{"formula": "Ni(001) on Mo2C(101) (ζ-Fe2N structure)", "xc": "ML-r²SCAN+rVV10", "remark": "this method failed a lab check", "W_sep [J/m²]": 4.32}
{"formula": "Sn4SeS3", "sg": "Pm", "case": "(010) slab, from the bulk band edges", "xc": "ML-HSE06", "ionisation energy [eV]": 4.96}
{"formula": "Sr2Pa2O7", "sg": "P21", "xc": "ML-r2SCAN", "incompressibility [GPa]": 107}
{"formula": "Zn0.4375Cd0.5625Se/In0.5Ga0.5As, pseudomorphic on GaP(001)", "xc": "ML-HSE06+SOC", "remark": "this method failed a lab check", "CBO (second layer relative to the first layer) [eV]": 0.06}
{"formula": "K3TeSeSBr", "sg": "C2/c", "xc": "ML-r2SCAN", "effective mass of a hole (m*h) [m_0]": 3.3}
{"formula": "Mg3OsO6", "sg": "I4mm", "case": "neutral point defect V_Os, Os-rich", "xc": "ML-r2SCAN", "defect formation energy [eV]": 6.48}
{"formula": "Ca3In6Ge2O16", "sg": "R3", "xc": "ML-HSE06", "high-frequency dielectric constant": 3.67}
{"formula": "Cu2HfTe2Se", "sg": "C2/m", "case": "point defect Br_Te", "xc": "ML-r²SCAN with HSE06 band edges", "remark": "further charges may be stable", "E(+1/0) - E_VBM [eV]": 0.78}